Machine-learning estimates, not calculations

{"compound": "monoclinic HfO2", "space_group": "P21/c", "system": "O_Hf-Re_Hf pair", "method": "surrogate HSE06", "binding energy associated with O_Hf(0) + Re_Hf(+1) → O_Hf–Re_Hf(+1) [eV]": 0.72}
{"compound": "α-quartz SiO2", "system": "nearest-neighbor pair of substitutional Se on the O sublattice and Mg at a Si site", "method": "ML-estimated HSE06", "remark": "shallow levels aren't counted", "E(-1/-2) − E_VBM [eV]": 4.74}
{"compound": "β-Ga2O3", "system": "one In atom in place of a host Ga atom paired with the Li_i defect at nearest-neighbour distance", "method": "estimated HSE06", "binding energy for In_Ga(0) + Li_i(+1) → In_Ga–Li_i(+1) [eV]": 0.03}
{"compound": "3C-SiC", "space_group": "F-43m", "system": "B on C's site next to vanadium (V, which isn't a vacancy) on Si's site", "method": "ML-predicted hybrid DFT (HSE06)", "Eb (positive means attraction) for B_C[−] + vanadium_Si[+] -> (B_C–vanadium_Si)[0] [eV]": 1.01}